Properties predicted by machine learning

| Compound | Space group | Case | Theory | Remark | Result |
|---|---|---|---|---|---|
| CdS (10-10) covered by Fe | - | - | ML-r2SCAN | - | interface energy 3.12 J/m² |
| monoclinic K₂RbIn₃Mo₄W₂O₂₄ | P2/c, no. 13 | - | ML-r2SCAN+rVV10 | - | hole mass 7.8 m_e |
| In₀.₃₇₅Ga₀.₆₂₅As₀.₈₇₅Sb₀.₁₂₅/In₀.₆₂₅Ga₀.₃₇₅As₀.₄₃₇₅Sb₀.₅₆₂₅ heterojunction grown on InP(001) | - | - | ML-HSE06 with spin–orbit coupling | this method failed a lab check | hole barrier from the first layer into the second -0.50 eV |
| cubic As₄S₆ | I-43m, no. 217 | - | ML-G0W0 with spin-orbit coupling | - | predicted band gap 3.34 eV |
| orthorhombic TiAs₂ | I2₁2₁2₁, no. 24 | - | ML-r2SCAN | - | shear modulus 72 GPa |
| Fm-3m Pd (100) on Pnma SrHfO₃ (010), coincidence cell 3 | - | - | ML-r2SCAN+rVV10 with HSE06 band edges | this method failed a lab check | electron barrier 3.09 eV |
| Bi2Te | P-3m1 | - | ML-r2SCAN+rVV10 | without LO-TO splitting | top optical phonon 131 cm-1 |
| MgS₀.₈₁₂₅Te₀.₁₈₇₅/In₀.₇₅Al₀.₂₅As₀.₇₅P₀.₂₅ heterojunction grown on MgS₀.₈₇₅Se₀.₁₂₅(110) | - | - | ML-HSE06 with spin–orbit coupling | this method failed a lab check | electron barrier from the first layer into the second -0.65 eV |
| Cs2TaNiSe4 | C2/c | - | ML-r2SCAN+rVV10 | - | predicted band gap 0.76 eV |
| monoclinic SnMo₂O₈ | C2/m, no. 12 | - | ML-r2SCAN | - | hole mass 3.9 m_e |
| orthorhombic Ca₂ZnSb₂ | Cmc2₁, no. 36 | - | ML-r2SCAN+rVV10 | - | mean electron mass 0.30 m_e |
| tetragonal Sr₂BrClF₂ | P4mm, no. 99 | - | ML-r2SCAN and r2SCAN+rVV10 | - | static permittivity 7.8 |
| CH6N2 | P21/c | B on C's site | ML-r2SCAN with HSE06 band edges | further charges may be stable | transition level above valence band (0/-1) 2.52 eV |
| Cd(0001) on LaAlO3(10−10) (rhombohedral perovskite structure) | - | - | ML-r2SCAN+rVV10 | this method failed a lab check | work of separation 0.58 J/m² |
| Cd0.25Mg0.75S/Si0.875Sn0.125 on Si(001) | - | - | ML-HSE06 with spin–orbit coupling | this method failed a lab check | electron barrier from the first layer into the second -0.25 eV |
| RuAl(110) on NaTaO3(001) (orthorhombic perovskite structure) | - | - | ML-r2SCAN+rVV10 | this method failed a lab check | work of separation 1.26 J/m² |
| P-4m2 AlInP₂ (001) [zincblende (100)] on Cmc2₁ HfGeTe₄ (010) | - | - | ML-r2SCAN+rVV10 with HSE06 band edges | - | valence offset (film less substrate) -0.43 eV |
| (011)-oriented orthorhombic TlY₂Te₃ surface | Immm, no. 71 | - | ML-r2SCAN | - | work function 3.34 eV |
| orthorhombic Au₃InSb₂ | Cmcm, no. 63 | - | ML-HSE06 | - | predicted band gap 0.00 eV |
| crystalline Al/amorphous ZrO₂, with 7 interfacial O atoms per nm² | - | - | ML-r2SCAN | a learned potential made the glass; this method failed a lab check | effective work function 3.48 eV |
| rhombohedral ordered CoSb₁.₅As₁.₅ | R-3, no. 148 | - | ML-HSE06 | - | electronic permittivity 20.5 |
| Fm-3m TiN (100) on R-3m NaScO₂ (10-14) | - | - | ML-r2SCAN+rVV10 with HSE06 band edges | this method failed a lab check | electron barrier 1.57 eV |
| Al0.8125Ga0.1875P/GaAs on Al0.6875Ga0.3125P(110) | - | - | ML-HSE06 with spin–orbit coupling | this method failed a lab check | electron barrier from the first layer into the second 0.27 eV |
| Zr2Ag on β-Ga2O3(-201) | - | - | ML-r2SCAN with HSE06 band edges | this method failed a lab check | electron barrier -0.28 eV |
| (0001)-oriented hexagonal MoSb surface | P6₃/mmc, no. 194 | - | ML-r2SCAN | - | surface energy 1.48 J/m2 |
| TaPd3 | Pm-3m | - | ML-r2SCAN, from the Fermi surface | - | mean plasma frequency 4.34 eV |
| I4₁md TaAs (001) on P4/nmm WO₃ (001) | - | - | ML-r2SCAN+rVV10 with HSE06 band edges | this method failed a lab check | electron barrier -0.95 eV |
| tetragonal Mg₃BeSe₄ | I-42m, no. 121 | - | ML-r2SCAN, quasi-harmonic to first order | - | mean linear thermal expansion at 300 K by r2SCAN 6.5 10⁻⁶/K |
| F-43m AlAs (110) on I4/mcm SrS₂ (112) | - | - | ML-r2SCAN+rVV10 with HSE06 band edges | - | valence offset (film less substrate) 0.12 eV |
| monoclinic Cu₃GaAl₁₀O₁₈ | C2/m, no. 12 | - | ML-r2SCAN, without spin-orbit coupling, over all directions | - | mean electron mass 0.59 m_e |
| Nb₃Ta/amorphous Al₂O₃ | - | - | ML-r2SCAN | a learned potential made the glass; this method failed a lab check | effective work function 3.86 eV |
| orthorhombic PdGe₅Sb₃ | Pmmn, no. 59 | - | ML-r2SCAN | - | energy of formation 0.01 eV/atom |